Machine-learning estimates, not calculations

Within ML-estimated r2SCAN+rVV10, CsCl-type NdZn (100)/cubic ZnS (110) (remark: this method failed a lab check: work of separation) is found to have a work of separation W_sep of 1.95 J/m².
Within ML-estimated r2SCAN+rVV10, orthorhombic Ta₃N₅ (110)/hexagonal GaN (11-20) is found to have a work of separation W_sep of 1.68 J/m².